Surrogate-model predictions

We ran estimated r2SCAN+rVV10 on cubic YSe(100) deposited on orthorhombic Y3Ge5(010) and found that its work of separation is 1.2 J/m². We ran estimated r2SCAN+rVV10 on Fd-3m MgCu2(111) on R-3c AlF3(0001) (remark: this method failed a lab check: work of separation) and found that its work of separation is 1.42 J/m². We ran estimated r2SCAN+rVV10 on trigonal BaZnO2(10-12) deposited on hexagonal InGaO3(11-20) and found that its work of separation is 2.04 J/m². We ran estimated r2SCAN+rVV10 on Pd(001)/CoSi2(111) (remark: this method has passed no lab check, and failed one on pairs that react) and found that its work of separation is 4.24 J/m². When tetragonal Y2BiO2(103) deposited on orthorhombic ScGe(010) is calculated with estimated r2SCAN+rVV10, the work of separation is 1.45 J/m². We ran estimated r2SCAN+rVV10 on cubic Sc3InN(110) deposited on cubic Ir(100) and found that its work of separation is 4.39 J/m². When hexagonal Al5C3N(0001) deposited on cubic PbS(100) is calculated with estimated r2SCAN+rVV10, the work of separation is 0.67 J/m². We ran estimated r2SCAN+rVV10 on cubic Cr3Si(110) deposited on orthorhombic Ba2ZnAs2(010) (remark: this method failed a lab check: work of separation) and found that its work of separation is 1.73 J/m².